monoclinic As2CrCuO8 (P21/m, No. 11), temperature: 300 K
functional: ML-r2SCAN+U
phonon thermal conductivity κph in grains of size 100 nm: 4.8 W/(m·K)

orthorhombic CaMn2O8V2 (Amm2, No. 38), temperature: 300 K
functional: ML-r2SCAN+U
phonon thermal conductivity κph in grains of size 100 nm: 2.03 W/(m·K)

tetragonal Al2AsN (P-4m2, No. 115), temperature: 300 K
functional: ML-r2SCAN+rVV10
phonon thermal conductivity κph in grains of size 100 nm: 22.8 W/(m·K)

orthorhombic O2Sr (Pna21, No. 33), temperature: 300 K
functional: ML-r2SCAN meta-GGA
phonon thermal conductivity κph in grains of size 100 nm: 3.08 W/(m·K)